# Values estimated by a neural network for materials that may not exist

Q: What does ML-DFT-r2SCAN give for a-Sn₂₂.₅In₆.₅Zn₄Al₃.₃O₆₃.₇ (remark: a learned potential made the glass)?
A: The static dielectric constant ε0 is 14.5.